Calculated results with some random noise added

approximate HSE06 gives a complex of a vacant O site and a V_Si vacancy in α-quartz SiO2 (remark: v_O–v_Si(-2) may not be converged) a -1/-2 ionization level above the VBM of 3.69 eV.

approximate r2SCAN predicts that Ge on the Si site paired with a Si vacancy carrying total charge -2 in 4H-SiC (unpaired electrons: 2) has a hopping barrier for long-range diffusion (within the (0 0 1) plane) of 3.32 eV.

approximate r2SCAN predicts that interstitial Co diffusion in Ga2O3 (space group C2/m) (β-phase, charge +1, unpaired electrons: 2) has a rate-limiting migration barrier (along [0 1 0]) of 0.26 eV.

approximate HSE06 gives a single Si atom replacing Hf immediately neighbouring Sr on the Hf sublattice in monoclinic HfO2 (remark: the host may rearrange around Si_Hf–Sr_Hf(+1); a lower state of Si_Hf–Sr_Hf(+1) may be missing; the host may rearrange around Si_Hf–Sr_Hf(0)) a (+1/0) level measured from the valence band maximum of 0.5 eV.

approximate HSE06 predicts that Al occupying one Ga site and the Sn-on-Ga substitution side by side in InGaZnO4 (space group P2/m) (an ordered alloy) has an energy released by the reaction Al_Ga(0) + Sn_Ga(+1) → Al_Ga–Sn_Ga(+1) of -0.21 eV.

approximate r2SCAN gives interstitial Cl atoms with charge -1 in rhombohedral LaAlO3 (remark: The lowest form's or the saddle's largest moves, in the smaller cell and then in HSE06, add up to over 0.8 Å, so HSE06's value is less sure) an activation energy for migration (in all three dimensions) of 1.3 eV.

approximate HSE06 gives Zn_int in charge state 0 in AlAs (zinc-blende) a migration barrier (in all three dimensions) of 0.98 eV.

approximate HSE06 predicts that N on Ge's site next to a vacancy of Ge in germanium has a reaction energy gain for N_Ge(-1) + v_Ge(-2) → N_Ge–v_Ge(-3) of 1.44 eV.